# Properties predicted by machine learning

Task: estimate the ML-r2SCAN result for CdHf2B3 (R-3m) (remark: without LO-TO splitting).
Answer: highest optical phonon frequency at Γ 768 1/cm

Task: estimate the ML-r2SCAN result for Mg3IrN3 (C2/m) (remark: without LO-TO splitting).
Answer: highest optical phonon frequency at Γ 776 1/cm